Surrogate-model predictions

{"formula": "CoAl(110)/B-terminated AlB2(0001) interface", "xc": "ML-estimated r2SCAN+rVV10", "remark": "this method has passed no lab check, and failed one on pairs that react", "work of separation (WoS) [J m-2]": 3.49}
{"formula": "V2AlC(0001)/CrB(111)", "xc": "ML-estimated r2SCAN+rVV10", "work of interfacial separation [J m-2]": 5.92}
{"formula": "IrF3(10-14)/c-BN(110)", "xc": "ML-estimated r2SCAN+rVV10", "work of interfacial separation [J m-2]": 2.87}
{"formula": "P63/mmc Ta2AlC(0001) on I4/mcm TiSb2(112)", "xc": "ML-estimated r2SCAN+rVV10", "work of interfacial separation [J m-2]": 3.78}
{"formula": "Fd-3m YRh2(110) on Fm-3m VH2(111)", "xc": "ML-estimated r2SCAN+rVV10", "work of interfacial separation [J m-2]": 2.82}
{"formula": "Pm-3m HfIr3(100) on R-3 La4Ti3O12(10-14)", "xc": "ML-estimated r2SCAN+rVV10", "remark": "this method failed a lab check: work of separation", "work of interfacial separation [J m-2]": 1.8}
{"formula": "NiAl(110)/TiSi2(021) [Cmcm]", "xc": "ML-estimated r2SCAN+rVV10", "work of interfacial separation [J m-2]": 2.64}
{"formula": "Pt2Si3(0001)/WSe2(0001)", "xc": "ML-estimated r2SCAN+rVV10", "remark": "this method failed a lab check: work of separation", "work of interfacial separation [J m-2]": 0.73}
{"formula": "Li(111)/LaCd(111)", "xc": "ML-estimated r2SCAN+rVV10", "work of interfacial separation [J m-2]": 1.46}
{"formula": "LaMg(110)/SrF2(110)", "xc": "ML-estimated r2SCAN+rVV10", "remark": "this method failed a lab check: work of separation", "work of interfacial separation [J m-2]": 0.95}
{"formula": "Sb2Te(0001)/SrMg2Bi2(10-11)", "xc": "ML-estimated r2SCAN+rVV10", "remark": "this method failed a lab check: work of separation", "work of interfacial separation [J m-2]": 0.33}
{"formula": "TeO2(100)/LuNbO4(110)", "xc": "ML-estimated r2SCAN+rVV10", "work of interfacial separation [J m-2]": 0.76}
{"formula": "K(110)/WC-terminated W2C(110) interface", "xc": "ML-estimated r2SCAN+rVV10", "remark": "this method has passed no lab check, and failed one on pairs that react", "work of separation (WoS) [J m-2]": 1.28}
{"formula": "CaI2(0001)/FeBO3(0001)", "xc": "ML-estimated r2SCAN+rVV10", "work of interfacial separation [J m-2]": 0.27}
{"formula": "ZrW2(100)/Ni(100)", "xc": "ML-estimated r2SCAN+rVV10", "work of interfacial separation [J m-2]": 4.98}
{"formula": "ZrTe(10-10)/RbLaO2(0001)", "xc": "ML-estimated r2SCAN+rVV10", "remark": "this method failed a lab check: work of separation", "work of interfacial separation [J m-2]": 0.32}
{"formula": "TaNi2(110)/Mo(110)", "xc": "ML-estimated r2SCAN+rVV10", "work of interfacial separation [J m-2]": 5.11}
{"formula": "NiSb(0001)/BaCl2(001)", "xc": "ML-estimated r2SCAN+rVV10", "remark": "this method failed a lab check: work of separation", "work of interfacial separation [J m-2]": 0.93}
{"formula": "Na(110) on Ta-ended TaN(10−11) (tungsten carbide structure)", "xc": "ML-estimated r2SCAN+rVV10", "remark": "this method has passed no lab check, and failed one on pairs that react", "work of separation (WoS) [J m-2]": 1.34}
{"formula": "hexagonal Co(0001)/CrO2(100)", "xc": "ML-estimated r2SCAN+rVV10", "work of interfacial separation [J m-2]": 1.97}
{"formula": "Fm-3m Na2Te(110) on R-3m KSmS2(10-14)", "xc": "ML-estimated r2SCAN+rVV10", "work of interfacial separation [J m-2]": 0.36}
{"formula": "P6/mmm AlB2(0001) on P63/mcm Ta5N6(0001)", "xc": "ML-estimated r2SCAN+rVV10", "work of interfacial separation [J m-2]": 3.46}
{"formula": "Al(001)/B2O3(01−11) interface", "xc": "ML-estimated r2SCAN+rVV10", "remark": "this method failed a lab check: a work of adhesion's change between two substrates", "work of separation (WoS) [J m-2]": 0.21}
{"formula": "HgPo(110)/Ba2TiO4(10-1)", "xc": "ML-estimated r2SCAN+rVV10", "remark": "this method failed a lab check: work of separation", "work of interfacial separation [J m-2]": 0.81}
{"formula": "Co2MnGe(110)/V3B4(001)", "xc": "ML-estimated r2SCAN+rVV10", "work of interfacial separation [J m-2]": 4.67}
{"formula": "Pn-3m SiC2N4(100) on I213 Hg3S2Cl2(100)", "xc": "ML-estimated r2SCAN+rVV10", "work of interfacial separation [J m-2]": 0.38}
{"formula": "Nb(100)/PdSi(101)", "xc": "ML-estimated r2SCAN+rVV10", "work of interfacial separation [J m-2]": 4.05}
{"formula": "Mo3B2(100)/YNiBi(110)", "xc": "ML-estimated r2SCAN+rVV10", "remark": "this method failed a lab check: work of separation", "work of interfacial separation [J m-2]": 2.97}
{"formula": "Pm-3m HoTl(100) on F-43m LiAlSi(100)", "xc": "ML-estimated r2SCAN+rVV10", "remark": "this method failed a lab check: work of separation", "work of interfacial separation [J m-2]": 2.56}
{"formula": "Fm-3m ZrB12(110) on P2/c InNbO4(010)", "xc": "ML-estimated r2SCAN+rVV10", "remark": "this method failed a lab check: work of separation", "work of interfacial separation [J m-2]": 2.3}
{"formula": "NiSb(10-10)/In2Ge2O7(010)", "xc": "ML-estimated r2SCAN+rVV10", "remark": "this method failed a lab check: work of separation", "work of interfacial separation [J m-2]": 0.84}
{"formula": "ZrPtGe(001)/Nb4O5(100)", "xc": "ML-estimated r2SCAN+rVV10", "work of interfacial separation [J m-2]": 3.42}